Surrogate-model predictions

fcc Rh(100)/trigonal Co$_2$AlSi$_2$(01$\bar{1}$1) was studied in ML-r²SCAN+rVV10, where its work per unit area to separate the interface into two free surfaces equals 5.22 J m-2.
orthorhombic perovskite SrRuO$_3$(010)/NiAs-type RhTe(10$\bar{1}$0) was studied in ML-r²SCAN+rVV10, where its work per unit area to separate the interface into two free surfaces equals 0.83 J m-2.